At the ML-r2SCAN meta-GGA level, Zr₂GaCu₃As₆Au₆ in P3m1 shows a Drude plasma frequency of 2.82 eV.
At the ML-r2SCAN+rVV10 with HSE06 band edges level, the orthorhombic Cu₃Ge(001)/hexagonal Sr₃GaN₃(0001) contact (remark: this method failed a lab check) shows a Schottky barrier height for electrons of -0.34 eV.
According to ML-r2SCAN meta-GGA, K4Mg3Cl10 in I4/mmm has an estimated band gap of 5.55 eV.
At the ML-r2SCAN with HSE06's shift level, tantalum silicon titanium hafnium oxide glass (Ta₀.₆Si₀.₂₁Ti₀.₁₃Hf₀.₀₆O₂.₃) (remark: a learned potential made the glass; this method failed a lab check) shows an estimated Tauc band gap of 4.57 eV.
At the ML-r2SCAN+rVV10 with HSE06 band edges level, hexagonal ZnO(112̄0) on top of cubic ZnAl₂O₄(100) shows a valence band offset ΔEv (positive if lower in ZnAl₂O₄) of 0.91 eV.
According to ML-r2SCAN+rVV10, TlAl₂As₃ in Cmc2₁ has an effective mass of electrons of 0.141 m₀.
According to ML-r2SCAN+rVV10 with HSE06 band edges, the CuAu(101)/ZrO2-terminated BaZrO₃(001) (cubic perovskite structure) interface has a Schottky barrier height for electrons of 2.00 eV.
At the ML-r2SCAN+rVV10 level, amorphous Al93Mg7 oxynitride with 15% N (remark: a learned potential made the glass) shows a gravimetric density of 3.10 g/cm3.
At the ML-HSE06 hybrid DFT level, the (110) Zr₁₅NbO₃₂ surface in I222 (from the bulk band edges) shows an ionization energy of 3.99 eV.
At the ML-r2SCAN+U and HSE06 level, Ba₂Mn₇NbP₆O₂₇ in C2/c shows an electronic contribution to the dielectric constant of 3.16.
At the ML model of a dielectric-dependent hybrid + SOC level, the junction between β-AlGaO₃ and β-AlIn₀.₅Ga₀.₅O₃, (010) orientation, at the in-plane lattice constant of β-In₀.₂₅Ga₁.₇₅O₃ (remark: this method failed a lab check) shows a conduction band offset ΔEc (positive if lower in β-AlGaO₃) of -0.91 eV.
At the ML-r2SCAN+rVV10 level, SiC₀.₃₁₆ glass (ρ = 2.503 g/cm³) (remark: a learned potential made the glass) shows a modulus of elasticity of 156 GPa.
At the ML model of a learned potential level, amorphous Si80Al17Sr3 oxynitride with 7% N shows a specific mass of 2.41 g/cm3.
According to ML-r2SCAN+rVV10 with HSE06 band edges, the In(101)/BaSO₄(100) (baryte structure) interface has a Schottky barrier height for electrons of 2.90 eV.
At the ML-r2SCAN meta-GGA level, the (31-1) surface of Zr2PdP in P21/m shows a workfunction of 3.86 eV.
At the ML-RPBE level, the (010) Y₈Zn₆CuN surface in Pmma shows a RPBE-calculated adsorption energy E_ads for CH₃ of 0.09 eV.
According to ML-r2SCAN meta-GGA, Ca₃Y₃In₃Sn₃Ge₂ in P6̄2m has a Drude plasma frequency of 2.38 eV.
According to ML-r2SCAN+rVV10 with HSE06 band edges, the orthorhombic Cu₂SnTe₃(010)/B2 TlCl(110) contact (remark: this method failed a lab check) has a Schottky barrier height for electrons of 0.45 eV.
At the ML-r2SCAN, quasi-harmonic to first order level, ScAlP in Immm shows a mean linear thermal expansion coefficient at room temperature from r2SCAN of 11.6 ×10⁻⁶ K⁻¹.
At the ML-r2SCAN meta-GGA level, Sc2MoMn3 in P2/m shows a modulus of elasticity in shear of 50 GPa.
At the ML-r2SCAN+rVV10 level, the (111̄) Ba₈IrAg₂ surface in C2/m shows a workfunction of 2.35 eV.
At the ML-r2SCAN+rVV10 level, the (230) Li₂ZnSnTe₄ surface in Pmn2₁ shows a surface energy σ of 0.34 J/m^2.
At the ML-DD-RSH-CAM level, a phosphorus-for-chromium substitution (P(Cr)) in CrTi₂₃O₄₈ in P1 (remark: further charges may be stable) shows a (0/1+) CTL above the VBM of 2.71 eV.
According to ML-RPBE, the (010) surface of Sc5Zn in Cmmm has a RPBE-calculated nitrogen adsorption energy ΔE_N* of -3.48 eV.
At the ML-r2SCAN meta-GGA level, the (101̄3) MoC surface in P6̄m2 shows an adsorption energy E_ads of H at the r2SCAN level of -1.01 eV.
At the ML-r2SCAN+rVV10 with HSE06 band edges level, cubic CaTe(100) on top of monoclinic Al₂O₃(100) shows a valence band offset ΔEv (positive if lower in Al₂O₃) of 3.59 eV.
According to ML-r2SCAN meta-GGA, Li₂Ba₂ScAlN₄ in P2₁ has a bulk modulus B0 of 82 GPa.
According to ML-r2SCAN+rVV10, Al-Fe-H glass (17 at.% Fe and 12 at.% H, balance Al, ρ = 2.340 g/cm³) (remark: a learned potential made the glass) has a formation energy relative to the pure elements of 0.14 eV per atom.
At the ML-r2SCAN meta-GGA level, Mg₆Zn₃H₁₀F₅ in Cm shows a Drude plasma frequency of 2.50 eV.
At the ML-r2SCAN meta-GGA level, the (101) surface of LaCo2Ga2 in I4/mmm shows a surface energy σ of 1.46 J/m^2.
At the ML-r2SCAN meta-GGA level, the (111̄) CuMg₂(AsO₄)₂ surface in P1̄ (from the bulk band edges) shows an ionization energy of 7.40 eV.
At the ML-HSE06 hybrid DFT level, TlCu2SnBr8 in P-1 shows an estimated band gap of 0.72 eV.